Surrogate-model predictions for known or invented materials (not simulated directly).

[ML-r²SCAN with HSE06 band edges] Ti₂N on a ZnS(110) substrate (remark: this method failed a lab check): electron injection barrier = 1.16 eV
[ML-r²SCAN with HSE06 band edges] Pd₃Pb on an AlN(0001̄) substrate (remark: this method failed a lab check): electron injection barrier = 3.78 eV